Output of a DFT surrogate for materials that may not exist (not first-principles results):

| Formula | Space group | Theory | Imaginary part of the dielectric constant due to interband transitions at 3 eV |
|---|---|---|---|
| Ir2LaSr | No. 38 | ML-r2SCAN meta-GGA | 17 |
| InPd3Ta12 | No. 2 | ML-r2SCAN meta-GGA | 16 |
| Y7Ga16Bi | P6/mmm | ML-r2SCAN meta-GGA | 18 |
| Au3Ga2Pd | No. 12 | ML-r2SCAN meta-GGA | 10 |